* TlCo4Bi3O12 (space group R3): ML-r2SCAN effective mass of holes in the a–b plane 5 m₀
* La$_{2}$NP (space group No. 160): ML-r2SCAN volumetric mass density 5.6 g/cm3
* Mg6Cd3Ga3Ge3Pt7 (space group Pmm2): ML-r2SCAN highest plasma frequency ω$_{p}$ in any direction 5.8 eV
* CaPt2Al2 (space group I4/mmm): ML-r2SCAN stiffness coefficient c$_{12}$ 85 GPa
* Sr4GeS2 (space group I41/amd): ML-r2SCAN volumetric mass density 3.6 g/cm3
* As$_{2}$Ba$_{2}$F$_{8}$OsZn$_{2}$ (space group No. 14): ML-r2SCAN mean polar LO phonon energy 31 meV
* Dy7H6N4NiS2 (space group P21/c): ML-r²SCAN+rVV10 shifted to the HSE06 gap Abbe's number 11
* C$_{6}$H$_{4}$Cl$_{2}$LiN$_{2}$S (space group No. 11): ML-r²SCAN+rVV10 Debye temperature T$_{D}$ 289 K
* Ga$_{3}$SrY$_{2}$ (space group No. 69): ML-r2SCAN imaginary part of the interband dielectric function at 0.5 eV 38
* Ca$_{7}$Fe$_{3}$GaSr$_{5}$Zr$_{3}$ (space group No. 216): ML-r2SCAN reflectivity for light of wavelength 650 nm 56 %
* AgAu$_{3}$Pd$_{4}$Sr$_{2}$ (space group No. 115): ML-r2SCAN imaginary part of the interband dielectric function at 2 eV 15
* CaZrSi6O15·2H2O (space group C2/m): ML-r2SCAN modulus of elasticity in tension 75 GPa
* Cs$_{4}$F$_{12}$HfZr (space group No. 156), 300 K: ML-r2SCAN median phonon MFP for thermal transport 6 nm
* Ni(111) on TiSi(001) (FeB structure): ML-r²SCAN+rVV10 separation between the metal and substrate slabs 1.6 Å
* NNb$_{3}$Rh (space group No. 63): ML-r2SCAN real relative permittivity (n² − k²) at 633 nm -2
* Au$_{4}$Ba$_{26}$In$_{2}$Rh (space group No. 140): ML-r2SCAN real relative permittivity (n² − k²) at 633 nm -6
* Ga$_{3}$HfI$_{4}$La$_{2}$ (space group No. 115): ML-r2SCAN stiffness coefficient c$_{33}$ 46 GPa
* K$_{2}$Li$_{2}$O$_{4}$Si (space group No. 2): ML-r2SCAN dE_g/dP 119 meV/GPa
* BiErO$_{3}$ (space group No. 62), 300 K: ML-r2SCAN 100 × κ$_{C}$/(κ$_{P}$ + κ$_{C}$) 8
* Cu$_{6}$SbSr$_{2}$Zn (space group No. 12): ML-r2SCAN reflectivity for light of wavelength 650 nm 63 %
* Au$_{2}$Ba$_{5}$Co (space group No. 55): ML-r2SCAN minimum unscreened plasma energy over polarizations 1.4 eV
* BiMgPd (space group No. 189): ML-r2SCAN Debye temp. (from avg. phonon frequency) 228 K
* BrCl$_{5}$K$_{2}$Mo (space group No. 167): ML-r²SCAN+U+rVV10 energy separation to the next valence band of the same spin 0.01 eV
* BrNa$_{4}$O$_{12}$P$_{3}$Zn$_{3}$ (space group No. 218): ML-r2SCAN stiffness coefficient c$_{12}$ 42 GPa